Estimated by a model fitted to DFT

[ML-predicted r²SCAN+rVV10] Zr(0001) on top of perovskite CaSnO3(010) (remark: this method failed a lab check: work of separation): work of separation (WoS) = 5.05 J/m2
[ML-predicted r²SCAN+rVV10] P63/mmc NiSb(0001) on I4/mmm Bi2O2Te(101) (remark: this method failed a lab check: work of separation): work of separation (WoS) = 1.71 J/m2
[ML-predicted r²SCAN+rVV10] MnPt(110) on top of LiPd(10-11): work of separation (WoS) = 3.03 J/m2
[ML-predicted r²SCAN+rVV10] Pm-3m AuZn(100) on Pnnm OsSb2(101) (remark: this method failed a lab check: work of separation): work of separation (WoS) = 2.12 J/m2
[ML-predicted r²SCAN+rVV10] P63mc GaN(10-10) on Fm-3m CaO(100): work of separation (WoS) = 1.04 J/m2
[ML-predicted r²SCAN+rVV10] BaNb7O9(001) on top of Ru(0001): work of separation (WoS) = 1.79 J/m2
[ML-predicted r²SCAN+rVV10] Fd-3m TiW(100) [bcc (100)] on P63/mmc VP(10-10): work of separation (WoS) = 4.22 J/m2
[ML-predicted r²SCAN+rVV10] Ru(10-10) on top of YB12(100): work of separation (WoS) = 4.9 J/m2
[ML-predicted r²SCAN+rVV10] La(001) on WO3(−101) (monoclinic tungsten trioxide structure) (remark: this method failed a lab check: a work of adhesion's change between two substrates): interfacial cleavage energy = 2.16 J/m2
[ML-predicted r²SCAN+rVV10] Mo5Si3(110) on top of Ba2OTe(001) (remark: this method failed a lab check: work of separation): work of separation (WoS) = 0.82 J/m2
[ML-predicted r²SCAN+rVV10] TiAl3(112) on top of Hf5Si3(10-10): work of separation (WoS) = 3.58 J/m2
[ML-predicted r²SCAN+rVV10] Pm-3m TbMg(100) on Im-3m W(110): work of separation (WoS) = 3.4 J/m2
[ML-predicted r²SCAN+rVV10] Ag(111) on Ta2Si(101) (CuAl2 structure) (remark: this method has passed no lab check, and failed one on pairs that react): interfacial cleavage energy = 2.5 J/m2
[ML-predicted r²SCAN+rVV10] AgScO2(0001) on top of Sr3V2O8(0001): work of separation (WoS) = 1.36 J/m2
[ML-predicted r²SCAN+rVV10] Ga(001) on top of LaNbO4(010) (remark: this method failed a lab check: work of separation): work of separation (WoS) = 0.48 J/m2
[ML-predicted r²SCAN+rVV10] PbTe(100) on top of CdO(100): work of separation (WoS) = 0.69 J/m2
[ML-predicted r²SCAN+rVV10] TaNi2(110) on top of Ti3SiC2(0001): work of separation (WoS) = 4.61 J/m2
[ML-predicted r²SCAN+rVV10] MgIn2S4(100) on top of KH(100): work of separation (WoS) = 0.38 J/m2
[ML-predicted r²SCAN+rVV10] Pm-3m YPt3(100) on Cmc21 Bi2GeO5(110) (remark: this method failed a lab check: work of separation): work of separation (WoS) = 2.08 J/m2
[ML-predicted r²SCAN+rVV10] P63/mmc Tb(10-11) on P-62m Pd2Si(10-10): work of separation (WoS) = 3.73 J/m2
[ML-predicted r²SCAN+rVV10] Mn5Ge3(10-10) on top of MnBi(10-10): work of separation (WoS) = 1.47 J/m2
[ML-predicted r²SCAN+rVV10] BaNb4O6(001) on top of Ba2CaWO6(110) (remark: this method failed a lab check: work of separation): work of separation (WoS) = 2.66 J/m2
[ML-predicted r²SCAN+rVV10] Fm-3m Co(111) on I4/m Zr5Te4(100): work of separation (WoS) = 1.9 J/m2
[ML-predicted r²SCAN+rVV10] ThRh3(100) on top of PdSe2(001) (remark: this method failed a lab check: work of separation): work of separation (WoS) = 2.6 J/m2